Note: every value here is a machine-learned estimate of the named method's result; none was calculated or measured. Some random noise has been added.

For a system consisting of Te on a host lattice site at the interface of Er (hcp) on Si(111) (remark: an idealized interface), the ML-predicted r2SCAN segregation energy per dopant atom is -0.8 eV.
For S substituting for Si at the boundary between SiGe(110) and a film of PtSn4 (relaxed from COD 1522862) (remark: an idealized interface), ML-predicted r2SCAN gives the interfacial segregation energy as about -2.66 eV.
What does ML-predicted r2SCAN give for the bulk-to-interface segregation energy of substitutional N on the Ge site at the buried interface of Sb-covered Ge(001) (remark: an idealized interface)? about -1.51 eV.
The ML-predicted r2SCAN functional places the segregation energy (negative when the best interface site is more stable than a site inside the semiconductor) for interstitial Ti at the buried interface of RhSi (FeSi type)-covered Si(110) (remark: an idealized interface) at -2.18 eV.
In the ML-predicted r2SCAN description of CoSi2 on Ge(001) with the As-on-Ge substitution at the interface (remark: an idealized interface), the interface segregation energy (referenced to the dopant inside the semiconductor, negative if the best interface site attracts it) is -1.1 eV.
ML-predicted r2SCAN | an interstitial Zn atom placed at the VN (rock salt)-on-Si(001) interface (remark: an idealized interface) | best-site segregation energy (interface minus semiconductor interior) | -1.5 eV
For a single Hf interstitial at the plane of contact between YGe (CrB type) and Si(110) (remark: an idealized interface), the ML-predicted r2SCAN interface segregation energy (referenced to the dopant inside the semiconductor, negative if the best interface site attracts it) is -2.41 eV.
